Surrogate-model predictions

## wurtzite aluminium nitride, Fe atom occupying an Al lattice site adjacent to H in an interstitial position (Fe_Al–H_i)
estimated HSE06 results
remark: shallow levels aren't counted
transition level above valence band (0/-1): 4.17 eV

## diamond cubic Si (Fd-3m), Au on Si's site next to interstitial Co
ML-estimated HSE06 results
remark: shallow levels aren't counted
transition level above valence band (+1/0): 0.3 eV